These calculated values have been blurred a little, so none is exact

ordered Hf<sub>0.5</sub>Zr<sub>0.5</sub>O<sub>2</sub> [Pc, No. 7], carbon–vacancy defect pair (CO–VO), atomically ordered alloy
functional: approximate HSE06
remark: the host may rearrange around C_O(+4)
pair binding energy (Fermi level in the middle of the gap, isolated defects minus complex): 0.84 eV

monoclinic HfO<sub>2</sub> [P2<sub>1</sub>/c, No. 14], lanthanum–strontium defect pair (LaHf–SrHf)
functional: approximate HSE06
remark: the host may rearrange around La_Hf–Sr_Hf(0); the host may rearrange around Sr_Hf(0)
pair binding energy (neutral pair from neutral constituents, isolated defects minus complex): 1.05 eV

GaN, iron–magnesium defect pair (FeGa–MgGa)
functional: approximate HSE06
pair binding energy (Fe<sub>Ga</sub><sup>×</sup> + Mg<sub>Ga</sub>′ → (Fe<sub>Ga</sub>-Mg<sub>Ga</sub>)′, isolated defects minus complex): 0.34 eV

4H-SiC, vanadium atom occupying a silicon lattice site complexed with hydrogen at an interstitial site
functional: approximate HSE06
pair binding energy (Fermi level in the middle of the gap, isolated defects minus complex): 1.17 eV

AlN, germanium–zinc defect pair (GeAl–ZnAl)
functional: approximate HSE06
pair binding energy (Ge<sub>Al</sub><sup>•</sup> + Zn<sub>Al</sub><sup>×</sup> → (Ge<sub>Al</sub>-Zn<sub>Al</sub>)<sup>•</sup>, isolated defects minus complex): 0.36 eV

alpha-Al<sub>2</sub>O<sub>3</sub> [R-3c, No. 167], fluorine–oxygen defect pair (F<sub>O</sub>–O<sub>i</sub>)
functional: approximate HSE06
remark: F_O–O_i(-1) has rearranged away from the named sites
pair binding energy (F<sub>O</sub><sup>•</sup> + O<sub>i</sub>′′ → (F<sub>O</sub>-O<sub>i</sub>)′, isolated defects minus complex): 3.97 eV

InGaZnO4 [P2/m], Sn on Ga's site next to a vacancy of Ga, an ordered alloy
functional: approximate HSE06
remark: v_Ga can rearrange into a lower defect
pair binding energy (Fermi level at the conduction band minimum, isolated defects minus complex): 1.06 eV

diamond cubic Si [Fd-3m], P on Si's site next to interstitial H
functional: approximate HSE06
pair binding energy (Fermi level in the middle of the gap, isolated defects minus complex): 0.48 eV

α-quartz SiO2 [P3221], B on Si's site next to C on Si's site
functional: approximate HSE06
pair binding energy (Fermi level in the middle of the gap, isolated defects minus complex): -0.41 eV

zinc-blende GaAs [F-43m], Mg on Ga's site next to Si on As's site
functional: approximate HSE06
pair binding energy (Mg<sub>Ga</sub>′ + Si<sub>As</sub>′ + 2 h⁺ → (Mg<sub>Ga</sub>-Si<sub>As</sub>)<sup>×</sup>, isolated defects minus complex): 0.36 eV